A fitted model's guesses:

When Ti2AuCu (space group I4/mmm, no. 139) is calculated with ML-r2SCAN, the C13 is 120 GPa. We ran ML-r2SCAN with HSE06 band edges on an Al atom occupying a Si lattice site in Cu2MgSiReS3 (space group Cm, no. 8) (at the defect's most favorable μ limit) (remark: further charges may be stable) and found that its energy of formation for net charge 0 with the electron chemical potential at the VBM is 1.1 eV. We ran ML-r2SCAN+rVV10 shifted to the HSE06 gap on CaZnAg2Cl6 (space group Pc) and found that its long-wavelength limit of the optical refractive index n_∞ is 1.8. We ran ML-r2SCAN+rVV10 on Cs2RuBrCl5 (space group I4mm, no. 107) and found that its energy separation to the next valence band of the same spin is 0.47 eV.